We used a machine-learned model to estimate what the named method would give for every value below; these are not calculations or measurements. Some random noise has been added.

Checked the estimated HSE06 defect binding energy (pair and separate parts all uncharged, positive means bound) for germanium with a substitutional Te atom sitting right next to the Ag interstitial and got about 0.4 eV.
For the film-substrate work of separation (including relaxation, with the impurity remaining on the surface where it is more stable) of Ir(111) on antifluorite-type Na2O(111) with Ti at an areal density of 7.7 nm^-2 between them (remark: not checked against measurements), estimated r2SCAN yields about 1.3 J/m².
For the vacancy-centred BeV cluster in Ge with the Pd_i defect attached, the estimated HSE06 interstitial binding energy (relative to the existing neutral cluster and a distant neutral interstitial, positive if bound) is 3.4 eV.
Note on the Se_Ge substitutional defect adjacent to Pt on the Ge sublattice in SiGe (F-43m): pair binding energy (neutral charge states, negative if unbound) with estimated HSE06 is 1.4 eV.
In this work, the sequential binding energy (energy with which the preformed neutral cluster holds one further neutral interstitial) for the defect in Si (Fd-3m) made by adding Cr at an interstitial site to a dopant-vacancy complex of composition N2V at the estimated HSE06 level is 1.9 eV.
Entry for substitutional Mg adjacent to a single Cu interstitial in Si (remark: all defects neutral): estimated HSE06 pair binding energy = 1.78 eV.
Estimated HSE06 defect binding energy (pair and separate parts all uncharged, positive means bound) for a single Cl atom replacing O with interstitial Fe as its nearest neighbour in SrTiO3 (I4/mcm): about 0.2 eV.
The estimated r2SCAN prediction for the segregation energy of Cu at an interstitial site at the boundary between Si(001) and a film of ScNi (relaxed from COD 1523178) (remark: an idealized interface) is about -2.3 eV.
For Cu(001) in contact with fluorite-type CaF2(111) across an interface containing O at a coverage of 0.83 ML (remark: this method failed a lab check: a work of adhesion's change between two substrates), estimated r2SCAN+rVV10 gives the separation energy per unit area (after relaxation, impurity kept on the side that minimizes the energy) as 0.52 J/m2.
In the case of the nearest-neighbour pair of the Li interstitial and La on the Si sublattice in Si, the neutral binding energy (referenced to the two isolated neutral defects, positive if pairing is favoured) from estimated HSE06 is 1.9 eV.
Using estimated HSE06, we find that the neutral-state binding energy for the 1NN complex of an extra F atom between lattice sites with the Cr_Ge substitutional defect in germanium is 1.6 eV.
Result for the Pt(111)/SnO2(101) (rutile structure) stack with F at a dose of 2.8e14 cm^-2 between the layers (remark: not checked against measurements), estimated r2SCAN level, work of separation: 1.20 J/m².
Property: defect binding energy (pair and separate parts all uncharged, positive means bound); system: a pair of adjacent defects in BAs (F-43m) comprising the Na-on-B substitution and the Mo-on-B substitution; estimated HSE06 value: 0.9 eV.
Note that the estimated r2SCAN+rVV10 relaxed work of separation (impurity left on the energetically preferred surface) for the Sb(0001)/W2B(101) (CuAl2 structure) interface after the addition of O impurities at 3.0e14 cm⁻² (remark: this method has passed no lab check, and failed one on pairs that react) is 1.30 J/m².
In estimated r2SCAN+rVV10, the interfacial work of separation associated with fluorite-type CaF2(111) covered first with O at 1/4 monolayer coverage and then with Nb(110) (remark: this method failed a lab check: a work of adhesion's change between two substrates) is about 0.6 J/m2.
Note on the B monovacancy and Bi on the B sublattice on neighbouring sites in BN (P63/mmc): neutral-state binding energy with estimated HSE06 is about 6.58 eV.
In the estimated r2SCAN+rVV10 description of the interface between Ta(110) and Mn5Si3-type Ti5Si3(10-10) containing 9.2 atoms of Ti per square nanometre (remark: this method has passed no lab check, and failed one on pairs that react), the work of adhesion (energy per area to part the interface into relaxed surfaces, leaving the impurity where the energy is lower) is about 4.1 J/m2.
The entry for a complex of a single vacancy and Pd at a site normally held by Ge at nearest-neighbour separation in germanium records the estimated HSE06 neutral-pair binding energy (positive when the pair is more stable than its separate neutral parts) as about 1.59 eV.
